Within ML-r²SCAN+rVV10 with HSE06 band edges, the yttrium oxyfluoride (0001)/magnesium metavanadate (001) heterojunction is found to have a barrier height for holes going from YOF to MgV$_2$O$_6$ of 0.06 eV.